Neural-network predictions for possibly hypothetical materials (not first-principles results)

ML-r²SCAN gives BeGeAsP (I212121) a static dielectric constant ε0 of 11.6.
ML-r²SCAN gives Zn5Ni27Mo10Pt18 (P-3) an incompressibility of 238 GPa.
an ML model of the study of adsorption in HSE06+D4 (starting from r2SCAN's structures) predicts that Ga5RuO4(1 0 -1) surface (P21/m) has an energy change on hydrogen adsorption using the HSE06 hybrid functional with Grimme's D4 dispersion of -0.48 eV.
ML-HSE06 gives GdPo2O5 (Pbam) an electronic part of the relative permittivity (εel) of 5.64.
ML-HSE06 + SOC gives the junction between In0.6875Ga0.3125As0.1875P0.8125 and In0.625Ga0.375As on AlAs(001) (remark: this method failed a lab check) a conduction band offset ΔEc (positive if lower in the first layer) of -0.37 eV.
ML-r²SCAN predicts that a ScGa2 contact on CdTe(001) has an interface energy E_int of 0.26 J/m^2.
ML-PBEsol predicts that Sr4Ga8PdPt3 (Cmcm) has a shear modulus G of 32.3 GPa.
ML-r2SCAN+rVV10 predicts that amorphous Si–As–Sb–Se (23 at.% Si, 32 at.% As, 11 at.% Sb and 34 at.% Se) (remark: a learned potential made the glass) has an energy of formation from the elements of -0.12 eV/atom.
ML-r2SCAN+rVV10 predicts that Nb2PdS6 in bilayer form (remark: this method failed a lab check) has a work of adhesion (Wad) of 0.350 J/m^2.
ML-PBEsol predicts that Hf2FeCu2C(20-21) surface (P63/mmc) has a surface energy per unit area of 2.24 J/m^2.
ML-r2SCAN+rVV10 with HSE06 band edges gives Na on P's site in Na3P (P213) (remark: further charges may be stable) an acceptor ionization energy (0/-) of 1.16 eV.
ML-r2SCAN with hybrid band edges predicts that amorphous Al0.9Si0.1N1.03/ML MoS2 (remark: a learned potential made the glass; this method failed a lab check) has an electron injection barrier of 1.41 eV.